Rough figures, taken from calculations and perturbed at random.

What does approximate PBE0 give for the transition level above valence band (+4/+3) of C substituting for O in monoclinic ZrO2 (P21/c) (remark: the host may rearrange around C_O(+4))? about 2.88 eV.
The approximate r2SCAN+rVV10 with HSE06 band edges value of the valence offset (film less substrate) for the CuRhO2 (01-12)/BaZrN2 (001) heterojunction is -0.57 eV.
The entry for a WTeS/MoSeTe heterobilayer (remark: this method failed a lab check: barrier for holes) records the approximate r2SCAN+rVV10 with HSE06 band edges hole barrier from the lower sheet into the upper as 1.24 eV.
The predicted hole barrier from the lower sheet into the upper for arsenene on WSi2N4 (remark: this method failed a lab check: barrier for holes), using approximate r2SCAN+rVV10 with HSE06 band edges, is about 0.1 eV.
For migration of the Zn interstitial in hexagonal WSe2 (P63/mmc, bulk 2H, doubly positive), the migration barrier (within the (0 0 1) plane) at the approximate HSE level of theory is 0.49 eV.
The work of separation that approximate r2SCAN+rVV10 assigns to Pt2B (0001)/YRh2 (111) is about 5.25 J/m².
